Machine-learning estimates, not calculations

Task: estimate the ML-predicted HSE06 result for the Na_Hf-Li_i associate in monoclinic hafnium(IV) oxide (P2_1/c) (remark: shallow levels aren't counted).
Answer: transition level above valence band (+1/0) 0.56 eV